Neural-network predictions for known or invented materials (not first-principles results).

ML-r2SCAN+rVV10 predicts that TaTe5 (space group Cmcm) has an unscreened plasma energy of the conduction electrons of 3.57 eV.
ML-r2SCAN predicts that Sn3AgGa2 (space group Cmmm) has an unscreened plasma energy of the conduction electrons of 8.11 eV.
ML-r2SCAN gives Ta4Rh5Cr (space group P4/mmm) an unscreened plasma energy of the conduction electrons of 5.33 eV.
ML-r2SCAN gives HfZrNb2 (space group Cmm2) an unscreened plasma energy of the conduction electrons of 5.20 eV.
ML-r2SCAN predicts that TiMn3Rh3W (space group P6_3mc) has an unscreened plasma energy of the conduction electrons of 2.39 eV.
ML-r2SCAN gives Mg5Sn2Pb2 (space group Cmce) an unscreened plasma energy of the conduction electrons of 4.22 eV.
ML-r2SCAN predicts that Pd2NbGa (space group P-1) has an unscreened plasma energy of the conduction electrons of 4.23 eV.
ML-r2SCAN+rVV10 gives ScGeCl (space group P4/nmm) an unscreened plasma energy of the conduction electrons of 3.52 eV.
ML-r2SCAN gives CaSc2Fe4SnPt4 (space group F-43m) an unscreened plasma energy of the conduction electrons of 2.97 eV.
ML-r2SCAN gives La3Ga2 (space group C2/c) an unscreened plasma energy of the conduction electrons of 1.95 eV.
ML-r2SCAN predicts that La2InAl5 (space group Amm2) has an unscreened plasma energy of the conduction electrons of 3.36 eV.
ML-r2SCAN gives LaCa2Ge4 (space group Immm) an unscreened plasma energy of the conduction electrons of 3.55 eV.
ML-r2SCAN predicts that Mg6Sc3Ga2Pt25 (space group C2/m) has an unscreened plasma energy of the conduction electrons of 3.14 eV.
ML-r2SCAN predicts that SbAgIn3 (space group I4mm) has an unscreened plasma energy of the conduction electrons of 5.20 eV.
ML-r2SCAN gives EuMg3Ag2 (space group C2/m) an unscreened plasma energy of the conduction electrons of 3.99 eV.
ML-r2SCAN predicts that Ca2Au3Sr4Si (space group P-4m2) has an unscreened plasma energy of the conduction electrons of 2.51 eV.